# Learned estimates of DFT results for materials that may not exist (not first-principles results)

Formula; Symmetry; Case; Theory; Remark; Transition level above valence band (0/-1) [eV]
LaMg₃Bi₃; R3̄; Zr replacing La (ZrLa); ML-HSE; further charges may be stable; 0.9
Bi₂Si₃O₉; P6₃/m; C replacing O (CO); ML-HSE; further charges may be stable; 2.7
MgSi6ON8; Imm2; N vacancy; ML-HSE; further charges may be stable; 3.9
CaY₂ZrO₆; R3; C replacing O (CO); ML-DD-RSH-CAM; further charges may be stable; 4.5
Sr2YSbO6; P21/c; Li on Sr's site; ML-r2SCAN with HSE06 band edges; further charges may be stable; 1.1
HgCdTe₂; P4̄m2; Li replacing Cd (LiCd); ML-HSE; further charges may be stable; 0.0
perovskite YScO₃; -; Mg replacing Sc (MgSc); ML-r2SCAN with HSE06 band edges; further charges may be stable; 0.8
NaGd₃Nb₄O₁₅; P1̄; Ti replacing Nb (TiNb); ML-HSE; further charges may be stable; 1.0
Fe₂TiO₅; Cc; Ti vacancy (VTi); ML-r2SCAN with HSE06 band edges; further charges may be stable; 1.4
Li₂YSiSe₂S₂; Fmm2; S vacancy (VS); ML-r2SCAN with HSE06 band edges; further charges may be stable; 2.2
SrMgP₃O₂N₅; P2₁/c; N vacancy (VN); ML-DD-RSH-CAM; further charges may be stable; 4.1
Ca₆HfO₈; Fm3̄m; Li replacing Ca (LiCa); ML-HSE; further charges may be stable; 0.7